Machine-learning estimates, not calculations

crystal, space group, case, functional, remark, result
baddeleyite-type hafnium(IV) oxide, -, Ca substituting for Hf complexed with an interstitial Cr atom, estimated hybrid DFT (HSE06), -, binding energy of the complex for neutral pair from neutral constituents (positive if bound) 5.62 eV
4H-carborundum, -, Sc substituting for Si complexed with an interstitial O atom, surrogate hybrid DFT (HSE06), -, binding energy of the complex for Fermi energy at the conduction band edge (positive if bound) -0.15 eV
α-Al2O3, R-3c, Fe on Al's site next to Ge on Al's site, surrogate hybrid DFT (HSE06), shallow levels aren't counted, transition level (0/2-) above E_v 6.02 eV
zinc-blende gallium monophosphide, "F-43m, no. 216", "Ga-vacancy-assisted migration of Ga-site B, triply negative", surrogate DFT (r2SCAN), -, migration barrier 2.32 eV
cubic diamond (carbon), -, Ge-vacancy complex, ML-hybrid DFT (HSE06), shallow levels aren't counted, double acceptor level (-/2-) above E_v 3.04 eV
diamond cubic Si, Fd-3m, interstitial Cu next to interstitial Si, ML-predicted hybrid DFT (HSE06), shallow levels aren't counted, acceptor level (0/-) above E_v 0.95 eV
wurtzite aluminium nitride, "P6_3mc, no. 186", Si substituting for Al complexed with Zn substituting for Al, estimated hybrid DFT (HSE06), shallow levels aren't counted, donor level (+/0) above E_v 0.41 eV
hexagonal lanthanum sesquioxide, "P-3m1, no. 164", "diffusion of interstitial vanadium, net charge 0", ML-DFT (r2SCAN), -, migration barrier 1.24 eV
SiO2, P3221, "Se migration by the vacancy mechanism, α-quartz, on O's site, paired with a vacancy of O, charge 0", ML-predicted DFT (r2SCAN), -, migration barrier 4.97 eV
m-zirconium(IV) oxide, -, interstitial Cl atom complexed with an interstitial Cu atom, estimated hybrid DFT (HSE06), -, binding energy of the complex for Fermi energy at mid-gap (positive if bound) 0.45 eV
alpha-quartz germanium(IV) oxide, -, Hf substituting for Ge complexed with an interstitial Fe atom, ML-estimated hybrid DFT (HSE06), -, binding energy of the complex for Hf_Ge^{0} + Fe_i^{2+} ⇌ (Hf_Ge–Fe_i)^{2+} (positive if bound) 0.34 eV
GaSb, F-43m, "Co migration by the interstitial mechanism, zinc-blende, charge +1", estimated hybrid DFT (HSE06), -, migration barrier 0.57 eV